Estimates for ideal, clean interfaces

TiIr3(110) on CdP2(100); ML-predicted r2SCAN+rVV10 (remark: this method failed a lab check: work of separation); work of separation per unit area 2.79 J/m2
CrB(111) on YOF(0001); ML-predicted r2SCAN+rVV10 (remark: this method failed a lab check: work of separation); work of separation per unit area 0.53 J/m2